Rough figures, taken from calculations and perturbed at random

monoclinic zirconium(IV) oxide, La-for-Zr substitution adjacent to a Nb-for-Zr substitution | approximate HSE06 | binding energy (E_F at the CBM, energy cost of separating the pair): -0.1 eV
monoclinic hafnium(IV) oxide [P2₁/c], Al-for-Hf substitution adjacent to an Al-for-Hf substitution | approximate HSE06 | binding energy (E_F at the CBM, energy cost of separating the pair): 0.55 eV
HfZrO4 [Pc], La on Zr's site next to W on Hf's site, an ordered alloy | approximate HSE06 (remark: some electrons of La_Zr–W_Hf(-5) may be the host's own; La_Zr–W_Hf(-5) may not be converged; some electrons of W_Hf(-4) may be the host's own) | binding energy (La_{Zr}[1-] + W_{Hf}[4-] -> (La_{Zr}-W_{Hf})[5-], energy cost of separating the pair): 0.15 eV
monoclinic gallium sesquioxide, Fe-for-Ga substitution adjacent to a Li interstitial | approximate HSE06 | binding energy (Fe_{Ga}[1-] + Liᵢ[1+] -> (Fe_{Ga}-Liᵢ)[0], energy cost of separating the pair): 0.33 eV
gallium mononitride, Mg-for-Ga substitution adjacent to a N vacancy | approximate HSE06 | binding energy (Mg_{Ga}[1-] + V_{N}[1+] -> (Mg_{Ga}-V_{N})[0], energy cost of separating the pair): 0.32 eV
bixbyite In2O3 [Ia-3], F on O's site next to interstitial H | approximate HSE06 | binding energy (F_{O}[1+] + Hᵢ[1+] -> (F_{O}-Hᵢ)[2+], energy cost of separating the pair): -0.4 eV
rutile SnO2 [P42/mnm], In on Sn's site next to N on O's site | approximate HSE06 (remark: N_O(+4) may not be converged; the host may rearrange around N_O(+4)) | binding energy (In_{Sn}[1-] + N_{O}[4+] -> (In_{Sn}-N_{O})[3+], energy cost of separating the pair): 2.92 eV
beta-Si3N4 [P63/m], Ge on Si's site next to Mg on Si's site | approximate HSE06 (remark: Ge_Si–Mg_Si(-4) has rearranged away from the named sites; some electrons of Ge_Si–Mg_Si(-4) may be the host's own; Ge_Si–Mg_Si(-4) may not be converged) | binding energy (Ge_{Si}[2-] + Mg_{Si}[2-] -> (Ge_{Si}-Mg_{Si})[4-], energy cost of separating the pair): -1.57 eV
monoclinic indium gallium zinc oxide [P2/m], Al-for-Zn substitution adjacent to a Si-for-Ga substitution, chemically ordered alloy | approximate HSE06 | binding energy (neutral defects, energy cost of separating the pair): 0.42 eV
α-Al2O3 [R-3c], C on O's site next to interstitial Cu | approximate HSE06 (remark: C_O–Cu_i(+4) may not be converged; a level of C_O–Cu_i may be missing) | binding energy (C_{O}[2+] + Cuᵢ[2+] -> (C_{O}-Cuᵢ)[4+], energy cost of separating the pair): -0.08 eV
4H-SiC [P63mc], B on Si's site next to F on C's site | approximate HSE06 | binding energy (B_{Si}[1-] + F_{C}[3+] -> (B_{Si}-F_{C})[2+], energy cost of separating the pair): 3.09 eV